{"formula": "ScZrFe4", "sg": "F-43m", "xc": "ML-r2SCAN", "ħω_p [eV]": 3.50}
{"formula": "CaLa3Zn6Ga3Au", "sg": "C2/m", "xc": "ML-r2SCAN", "ħω_p [eV]": 2.90}
{"formula": "Pd₆V₆Zr", "sg": "P6/mmm", "xc": "ML-r2SCAN", "ħω_p [eV]": 2.41}
{"formula": "Al₂Eu₃Hf₈P₁₄Sc₂", "sg": "P1", "xc": "ML-r2SCAN", "ħω_p [eV]": 2.26}
{"formula": "C₃Nb₃Ti", "sg": "P2₁/m", "xc": "ML-r2SCAN", "ħω_p [eV]": 3.16}
{"formula": "Hf₂InN", "sg": "P6₃/mmc", "xc": "ML-r2SCAN", "ħω_p [eV]": 4.14}
{"formula": "NdSc28GeIr8Ru7", "sg": "P-4m2", "xc": "ML-r2SCAN", "ħω_p [eV]": 1.72}
{"formula": "LaY2Sc2In5", "sg": "P-4m2", "xc": "ML-r2SCAN", "ħω_p [eV]": 3.04}
{"formula": "Pd3AuSb", "sg": "Pmm2", "xc": "ML-r2SCAN", "ħω_p [eV]": 5.06}
{"formula": "Ni₅Si₃", "sg": "Cm", "xc": "ML-r2SCAN, from the Fermi surface", "mean plasma energy ħω_p [eV]": 3.34}
{"formula": "CoNiY", "sg": "P3̄1c", "xc": "ML-r2SCAN", "intraband plasma energy at the r2SCAN level [eV]": 2.35}
{"formula": "In₂MgZr", "sg": "P4/mmm", "xc": "ML-r2SCAN", "ħω_p [eV]": 4.76}
{"formula": "Ba₈Ga₂Pd", "sg": "C2/m", "xc": "ML-r2SCAN", "ħω_p [eV]": 1.39}
{"formula": "HfMo₆Ta", "sg": "Amm2", "xc": "ML-r2SCAN", "ħω_p [eV]": 6.51}
{"formula": "Ag₂Ba₃Ca₃Pt", "sg": "I4/mmm", "xc": "ML-r2SCAN", "ħω_p [eV]": 2.47}
{"formula": "FeLaOP", "sg": "P4/nmm", "xc": "ML-r2SCAN", "ħω_p [eV]": 1.18}